Surrogate-model predictions

Task: estimate the ML-r²SCAN+rVV10 result for Pm-3n Nb3Au(111) on Pmn21 Cu2ZnSiS4(010) (remark: this method failed a lab check: work of separation).
Answer: work of separation (WoS) 2.1 J/m2

Task: estimate the ML-r²SCAN+rVV10 result for MoB2(10-14) deposited on WSi2(110).
Answer: work of separation (WoS) 3.4 J/m2

Task: estimate the ML-r²SCAN+rVV10 result for Mo2GaC(10-12) deposited on Bi(01-12).
Answer: work of separation (WoS) 1.7 J/m2

Task: estimate the ML-r²SCAN+rVV10 result for RhF3(01-12) deposited on SrCaSi(001).
Answer: work of separation (WoS) 3.2 J/m2

Q: What does ML-r²SCAN+rVV10 give for Ni3Si(110) deposited on In(110)?
A: The work of separation (WoS) is 3.1 J/m2.

Task: estimate the ML-r²SCAN+rVV10 result for ZrRh3(110) deposited on cubic PbTiO3(110) (remark: this method failed a lab check: work of separation).
Answer: work of separation (WoS) 2.8 J/m2

Q: What does ML-r²SCAN+rVV10 give for I4/mmm Ba2ZrS4(001) on P-4m2 HgCdTe2(100) [zincblende (110)]?
A: The work of separation (WoS) is 0.4 J/m2.

Task: estimate the ML-r²SCAN+rVV10 result for Al(001) deposited on ilmenite-structured MgTiO3(10−14) (remark: this method failed a lab check: a work of adhesion's change between two substrates).
Answer: interfacial cleavage energy 1 J/m2

Task: estimate the ML-r²SCAN+rVV10 result for cubic TaN(100) deposited on V3Si(100).
Answer: work of separation (WoS) 3.2 J/m2

Q: What does ML-r²SCAN+rVV10 give for β-Co(100) deposited on Ti3AlC(100)?
A: The work of separation (WoS) is 4.1 J/m2.

Task: estimate the ML-r²SCAN+rVV10 result for PtSi(100) deposited on Rb2Te(111) (remark: this method failed a lab check: work of separation).
Answer: work of separation (WoS) 0.6 J/m2

Task: estimate the ML-r²SCAN+rVV10 result for TmN(100) deposited on P(010).
Answer: work of separation (WoS) 0.7 J/m2

Q: What does ML-r²SCAN+rVV10 give for Ir(110) deposited on Nb3S4(10-10)?
A: The work of separation (WoS) is 2.9 J/m2.

Task: estimate the ML-r²SCAN+rVV10 result for P63/mmc Er(10-10) on P42/mnm IrO2(101).
Answer: work of separation (WoS) 5.9 J/m2

Q: What does ML-r²SCAN+rVV10 give for Nb2Se(001) deposited on ZrSi2(021)?
A: The work of separation (WoS) is 1.2 J/m2.

Task: estimate the ML-r²SCAN+rVV10 result for Li(100) deposited on Y2BiO2(103).
Answer: work of separation (WoS) 1.2 J/m2

Task: estimate the ML-r²SCAN+rVV10 result for Nb(100) deposited on ZrSi(010).
Answer: work of separation (WoS) 3.5 J/m2

Task: estimate the ML-r²SCAN+rVV10 result for Ti2InN(0001) deposited on SrTiN2(001) (remark: this method failed a lab check: work of separation).
Answer: work of separation (WoS) 0.9 J/m2

Task: estimate the ML-r²SCAN+rVV10 result for Pm-3m ScRh3(100) on P-4m2 Si3Ge(110) [diamond structure (100)] (remark: this method failed a lab check: work of separation).
Answer: work of separation (WoS) 5.1 J/m2

Task: estimate the ML-r²SCAN+rVV10 result for HfSiS(001) deposited on Nb3Te4(10-10).
Answer: work of separation (WoS) 1.1 J/m2

Q: What does ML-r²SCAN+rVV10 give for CoSi(110) deposited on AcOCl(001) (remark: this method failed a lab check: work of separation)?
A: The work of separation (WoS) is 0.4 J/m2.

Task: estimate the ML-r²SCAN+rVV10 result for Cu(111) deposited on Hf5Te4(110).
Answer: work of separation (WoS) 1.7 J/m2

Task: estimate the ML-r²SCAN+rVV10 result for AuZn(111) deposited on TaO2(100).
Answer: work of separation (WoS) 0.9 J/m2

Task: estimate the ML-r²SCAN+rVV10 result for Pnnm InS(100) on P42/mnm SnO2(100).
Answer: work of separation (WoS) 0.4 J/m2